Values estimated by a neural network for known or invented materials (not first-principles results):

Compound & Theory & Remark & Result \\
\hline
In$_x$Al$_{1-x}$As (x = 0.6875)/Hg$_x$Zn$_{1-x}$Te (x = 0.1875) interface grown on GaSb(001) & ML-HSE06 + SOC & this method failed a lab check & valence band discontinuity ΔE$_v$ (positive if higher in In$_{0.6875}$Al$_{0.3125}$As) -0.12 eV \\
GaAs$_{1-x}$Sb$_x$ (x = 0.75)/Zn$_{0.0625}$Cd$_{0.25}$Mg$_{0.6875}$Se interface grown on InP(001) & ML-HSE06 + SOC & this method failed a lab check & valence band discontinuity ΔE$_v$ (positive if higher in GaAs$_{0.25}$Sb$_{0.75}$) 2.08 eV \\